Formula; Symmetry; Case; Method; Remark; Result
crystalline HfMoC2 on amorphous HfSiO4; -; -; ML-r²SCAN; "a learned potential made the glass; this method failed a lab check"; effective workfunction Φ_eff 4.4 eV
melt-quenched amorphous Te-Se-Nb (39 at.% Se and 4 at.% Nb, balance Te); -; -; ML-r²SCAN+rVV10; a learned potential made the glass; E_form 0.0 eV/atom
rhombohedral MgInPSe; R3m, no. 160; Se antisite on the P site (SeP); ML-r²SCAN+rVV10 with HSE06 band edges; further charges may be stable; charge-state transition level (+/0) referenced to the VBM 2.0 eV
tetragonal ScYV₂O₈; I4̄m2, no. 119; -; ML-r²SCAN; -; hole effective mass 4 m_0
triclinic Ca₈In₈S₅O₁₅(221) slab; P1̄, no. 2; -; ML-r²SCAN; -; surface energy γ 0.8 J/m²
tetragonal Cs₄TlI₅; I4, no. 79; -; ML-r²SCAN+rVV10; -; hole effective mass 2.4 m_0
Pm-3m HfIr3(100) on F-43m BP(110); -; -; ML-r²SCAN+rVV10 with HSE06 band edges; this method failed a lab check; electron injection barrier 1.3 eV
Ra2SiSe2S2; P21/m; -; ML-r²SCAN+rVV10; -; hole effective mass 1.0 m_0